Estimated by a model fitted to DFT

| compound | functional | remark | work of separation W_sep [J m-2] |
|---|---|---|---|
| Ba(110) on TiAl-ended Ti3AlN(111) (antiperovskite structure) | ML-r²SCAN+rVV10 | this method has passed no lab check, and failed one on pairs that react | 1.73 |
| cubic VH₂ (111)/orthorhombic LaInO₃ (110) interface | ML-r²SCAN+rVV10 | this method failed a lab check: work of separation | 1.34 |
| tetragonal Zr₃GeO₈ (001)/SiO₂ (001) (I-42d) interface | ML-r²SCAN+rVV10 | - | 2.81 |
| F-43m AlSb(111)B on P-3m1 CaCd2P2(0001) | ML-r²SCAN+rVV10 | - | 1.15 |
| I4/mmm MoSi2(101) on I4/mmm Ca4Sb2O(001) | ML-r²SCAN+rVV10 | this method failed a lab check: work of separation | 1.13 |
| Ni (001)/BaO (001) (rock salt structure) interface | ML-r²SCAN+rVV10 | this method failed a lab check: a work of adhesion's change between two substrates | 1.13 |
| NiAs-type RhTe (10-10)/rock-salt LuN (100) interface | ML-r²SCAN+rVV10 | this method failed a lab check: work of separation | 0.76 |
| tetragonal Nb₅Se₄ (110)/hexagonal NbN (10-10) interface | ML-r²SCAN+rVV10 | - | 1.13 |
| tetragonal FePt (101)/hexagonal ScTe (10-10) interface | ML-r²SCAN+rVV10 | - | 1.45 |
| orthorhombic CaAg (001)/α-Pt₂Si (101) interface | ML-r²SCAN+rVV10 | - | 2.36 |
| Fm-3m Ir(100) on Fm-3m ScSb(100) | ML-r²SCAN+rVV10 | - | 3.4 |
| orthorhombic NiSi (001)/cubic YbHg (100) interface | ML-r²SCAN+rVV10 | - | 2.74 |
| B2 ErMg (110)/orthorhombic CoB (001) interface | ML-r²SCAN+rVV10 | - | 3.84 |
| hexagonal YCu₅ (10-10)/orthorhombic HfSi₂ (010) interface | ML-r²SCAN+rVV10 | - | 3.35 |
| Sb(0001) on YF3(001) (β-YF3 structure) | ML-r²SCAN+rVV10 | this method failed a lab check: a work of adhesion's change between two substrates | 0.29 |
| cubic K₂SnCl₆ (110)/cubic Rb₂TeCl₆ (110) interface | ML-r²SCAN+rVV10 | - | 0.34 |
| orthorhombic P (010)/tetragonal AlGaAs₂ (100) [zincblende (110)] interface | ML-r²SCAN+rVV10 | - | 0.24 |
| α-V₃S (110)/hexagonal TaB₂ (10-11) interface | ML-r²SCAN+rVV10 | - | 3.3 |
| P63/mmc La(0001) on Fm-3m Au(100) | ML-r²SCAN+rVV10 | - | 3.21 |
| P63/mmc Mg(10-11) on I-42d AgGaSe2(101) | ML-r²SCAN+rVV10 | this method failed a lab check: work of separation | 1.19 |
| I-42m V3S(110) on P4/nmm SrHCl(001) | ML-r²SCAN+rVV10 | this method failed a lab check: work of separation | 0.45 |
| hexagonal Tm (10-10)/B2 HoRh (110) interface | ML-r²SCAN+rVV10 | - | 2.64 |
| rhombohedral SrSn₂As₂ (0001)/trigonal GeO₂ (10-10) interface | ML-r²SCAN+rVV10 | this method failed a lab check: work of separation | 1.36 |
| cubic CdSe (110)/monoclinic SrSiO₃ (100) interface | ML-r²SCAN+rVV10 | - | 0.67 |